Surrogate-model predictions for materials that may not exist (not simulated directly)

- orthorhombic copper diselenide (010)/cubic lead sulfide (100) interface, lattice match 2: ML-r2SCAN+rVV10 (remark: this method failed a lab check) work of interfacial separation 0.43 J m-2
- NCrF₆ in R3̄: ML-r2SCAN+U mh 14.7 m₀
- SnRb₂As₂O₆ in R3̄m: ML-r2SCAN+rVV10 isotopically pure average lattice thermal conductivity at 300 K (r2SCAN, BTE) 3.21 W/(m K)
- diniobium carbide (011̄2) (anti-CdI2 structure)–indium (101) interface: ML-r2SCAN+rVV10 (remark: this method failed a lab check) work of separation (WoS) 2.72 J m-2
- Ni(001) on NiSi(111) (MnP structure): ML-r2SCAN+rVV10 (remark: this method failed a lab check) work of separation (WoS) 4.21 J m-2
- tetragonal germanium dioxide (100)/tetragonal Ca₄Sb₂O (001) junction: ML-r2SCAN+rVV10 with HSE06 band edges valence band offset of GeO₂ with respect to Ca₄Sb₂O -3.80 eV
- UNaF₄ in P3: ML-HSE06, on the structure from r2SCAN+U high-frequency dielectric constant 2.55
- CsB₄O₆I in P6/mmm: ML-r2SCAN+rVV10 mh 1.66 m₀
- amorphous Al-Mg-Ta-O (cation ratio Al:Mg:Ta = 65:24:11): ML-r2SCAN (remark: a learned potential made the glass) estimated Eg (with band tails) 4.03 eV
- amorphous arsenic-antimony-selenium (13 at.% As, 18 at.% Sb and 69 at.% Se): ML-r2SCAN+rVV10 (remark: a learned potential made the glass) elastic modulus (E) 16.8 GPa
- Si₄Bi₂O in Fd3̄m, (100) face: ML-r2SCAN E_vac − EF 4.36 eV
- Mg3Hf2N4 in R-3m, (01-18) surface: ML-r2SCAN surface energy σ 1.18 J m-2